Estimates, from a fitted model

Columns: ML-estimated band-gap energy [eV]; ML-estimated enthalpy of formation ΔH_f [eV/atom]; ML-estimated Hill shear modulus [GPa]; ML-estimated total thermal conductivity [W m⁻¹ K⁻¹]
Sr0.5Ca1.5CuO3 1.59 -2.43 69 2.9
FeGa2.5Al0.5 0.35 -0.23 70 4.0
Tl2ZnGe3S8 2.64 -0.55 15.3 0.74
Li0.2Ag1.8ZnSnS4 1.93 -0.53 18.5 0.9
Ag5PS3.8O0.2Cl2 2.64 -0.41 9.4 0.22
AlTe0.8Se0.2 1.93 -0.58 17.5 4.0
Ge3Nd4Se12 1.52 -1.31 23.6 0.9
Sn0.53Ge0.5Te 0.42 -0.24 13.5 1.0
Ba0.4Sr0.6Ga2As2 0.84 -0.76 31.8 1.7
NdSbO4 (neodymium orthoantimonate) 3.99 -2.66 63 4.8
Ga0.95Cu0.05Sb 0.75 -0.18 30.6 10
K0.53Cs0.47Cl 8.21 -2.28 8.6 1.4
CsGeCl2.7Br0.3 3.29 -1.51 7.4 0.42
K2Te4CdGe 1.37 -0.68 9.6 0.67
Eu3Ge6N11 2.20 -0.64 78 11
CsAlTe3O8 4.05 -1.74 22.6 1.2